Approximate values from a learned model for materials that may not exist.

Within ML-r²SCAN with hybrid band edges, Si0.8In0.2O1.9 in contact with GaAs (remark: a learned potential made the glass; this method failed a lab check) is found to have a conduction-band offset ΔE_c (barrier for electrons) of 1.77 eV.

Al0.8Ca0.2O1.4 in contact with Si was studied in ML-r²SCAN with hybrid band edges (remark: a learned potential made the glass; this method failed a lab check), where its conduction-band offset ΔE_c (barrier for electrons) equals 1.65 eV.

amorphous Ba0.8Zn0.2Si1.2 on GaN was studied in ML-r²SCAN with hybrid band edges (remark: a learned potential made the glass; this method failed a lab check), where its conduction-band offset ΔE_c (barrier for electrons) equals 0.86 eV.

ZrSiO4 in contact with InAs was studied in ML-r²SCAN with hybrid band edges (remark: a learned potential made the glass; this method failed a lab check), where its conduction-band offset ΔE_c (barrier for electrons) equals 3.81 eV.